These calculated values have been blurred a little, so none is exact

When N on O's site next to Sc on Hf's site in HfZrO4 [Pc] (an ordered alloy) is calculated with approximate HSE06 hybrid DFT, the transition level above valence band (+3/+2) is 1.64 eV. When Be on Ga's site next to a vacancy of As in zinc-blende GaAs [F-43m] is calculated with approximate HSE06 hybrid DFT (remark: v_As can rearrange into a lower defect), the binding energy (positive if they attract) (between neutral defects) is 1.81 eV. When Vac_O in rutile germanium dioxide is calculated with approximate HSE06 hybrid DFT, the transition level above valence band (+2/0) is 2.47 eV. We ran approximate HSE06 hybrid DFT on the Vac_O–H_i center in polar orthorhombic hafnium oxide [#29] (remark: the atom fills the vacancy) and found that its binding energy (positive if they attract) (between neutral defects) is 2.55 eV. We ran approximate HSE06 hybrid DFT on Zn on Al's site next to Zn on Al's site in alpha-Al2O3 [R-3c] and found that its binding energy (positive if they attract) (Zn_Al(-1) + Zn_Al(0) → Zn_Al–Zn_Al(-1)) is 0.66 eV. We ran approximate HSE06 hybrid DFT on the La_Hf–La_Hf center in zircon-type hafnium silicate and found that its transition level above valence band (-1/-2) is 0.66 eV. We ran approximate HSE06 hybrid DFT on Mg on Zr's site next to Nb on Zr's site in monoclinic ZrO2 [P21/c] and found that its transition level above valence band (-1/-2) is 4.8 eV. When N on C's site next to Sc on Si's site in 4H-SiC [P63mc] is calculated with approximate HSE06 hybrid DFT, the binding energy (positive if they attract) (between neutral defects) is 4.09 eV. When the In_Ga–O_i center in β-gallium oxide is calculated with approximate HSE06 hybrid DFT (remark: the host may rearrange around In_Ga–O_i(+2)), the binding energy (positive if they attract) (Fermi level at the host's own trapped hole's level) is 0.5 eV. We ran approximate HSE06 hybrid DFT on the Fe_Ga–Sc_Ga center in wurtzite gallium nitride and found that its transition level above valence band (+1/0) is -0.49 eV. We ran approximate HSE06 hybrid DFT on As_B in cubic boron arsenide and found that its transition level above valence band (+1/0) is 0.9 eV. We ran approximate HSE06 hybrid DFT on the N_O–N_O center in hexagonal lanthanum oxide (remark: N_O–N_O(+4) may not be converged; the host may rearrange around N_O(+2); a level of N_O–N_O may be missing) and found that its binding energy (positive if they attract) (N_O(+2) + N_O(+2) → N_O–N_O(+4)) is 4.07 eV. We ran approximate HSE06 hybrid DFT on the Ga_Si–F_i center in zinc-blende Si0.5Ge0.5 (alloy in an ordered configuration) (remark: Ga_Si–F_i(0) can rearrange into a lower defect; Ga_Si–F_i can rearrange into a lower defect; F_i(+1) can rearrange into a lower defect; F_i can rearrange into a lower defect) and found that its binding energy (positive if they attract) (Fermi level at the valence band's top) is 0.32 eV. We ran approximate r2SCAN meta-GGA on Ru migration by the interstitial mechanism in GaP [F-43m] (zinc-blende, charge 0, unpaired electrons: 2) and found that its migration barrier (in all three dimensions) is 0.72 eV. We ran approximate r2SCAN meta-GGA on Ag migration by the interstitial mechanism in BN [F-43m] (zinc-blende, charge 0, unpaired electrons: 1) and found that its migration barrier (in all three dimensions) is 2.57 eV. We ran approximate r2SCAN meta-GGA on Pd diffusing interstitially in garnet YAG [#230] (net charge 0) and found that its migration barrier (in all three dimensions) is 0.1 eV. We ran approximate HSE06 hybrid DFT on the Re_Mo–Vac_S center in molybdenite (molybdenum disulfide) [#194] (remark: the donor level of Re_Mo is probably too deep) and found that its binding energy (positive if they attract) (Fermi level at the conduction band's bottom) is 1.02 eV. When C diffusing interstitially in fluorite-type nickel disilicide [#225] is calculated with approximate r2SCAN meta-GGA, the migration barrier (in all three dimensions) is 0.93 eV. When Sn diffusing interstitially in orthorhombic disilicon dinitride oxide [#36] (doubly positive) is calculated with approximate r2SCAN meta-GGA, the migration barrier (along [0 0 1]) is 0.92 eV. We ran approximate HSE06 hybrid DFT on Se on Si's site next to a vacancy of Si in diamond cubic Si [Fd-3m] and found that its transition level above valence band (0/-1) is 0.72 eV. When the Ge_C–P_C center in carbon [#227] is calculated with approximate HSE06 hybrid DFT (remark: at or just beyond a band edge in HSE06), the transition level above valence band (0/-1) is 5.03 eV. When the Vac_O–Vac_O center in periclase (magnesium oxide) is calculated with approximate HSE06 hybrid DFT, the binding energy (positive if they attract) (v_O(0) + v_O(+1) → v_O–v_O(+1)) is 0.58 eV. When the Sc_Al–Ti_Al center in w-aluminum nitride is calculated with approximate HSE06 hybrid DFT, the transition level above valence band (+1/0) is 3.4 eV. We ran approximate HSE06 hybrid DFT on the Ga_Ge–O_i center in diamond-cubic germanium [#227] and found that its binding energy (positive if they attract) (Fermi level at the valence band's top) is 0.25 eV.